crystal	space group	theory	compression modulus [GPa]
Ta4Ga4Si3As3Se2	Cmmm	ML-DFT (r2SCAN)	111
ReS₄Se₄W₂Zn₂	#2	ML-r²SCAN+rVV10	55
Cd₂PdPtRh₂S₈	#156	ML-DFT (r2SCAN)	99
Ga₂Mn₅Ru₁₂	#164	ML-r²SCAN+rVV10	230